Task: estimate the ML-r2SCAN result for PdRh4Zn (space group C2/m).
Answer: negative ratio of transverse to axial strain 0.31

Q: What does ML-r2SCAN give for TiMnZnGe (space group F-43m)?
A: The negative ratio of transverse to axial strain is 0.34.

Q: What does ML-r2SCAN give for Sc6In2CN (space group Fm-3m)?
A: The negative ratio of transverse to axial strain is 0.18.

Task: estimate the ML-r2SCAN result for Sc2CoCuC (space group P4/mmm).
Answer: negative ratio of transverse to axial strain 0.26

Task: estimate the ML-r2SCAN result for Hf2ZrNi4Ir4 (space group Immm).
Answer: negative ratio of transverse to axial strain 0.31

Q: What does ML-r2SCAN give for Zn2VS4 (space group P-1)?
A: The negative ratio of transverse to axial strain is 0.29.

Task: estimate the ML-r2SCAN result for SrHf3Ta6Bi4 (space group I4/mmm).
Answer: negative ratio of transverse to axial strain 0.28

Task: estimate the ML-r2SCAN result for Hf7SiO16 (space group P1).
Answer: negative ratio of transverse to axial strain 0.32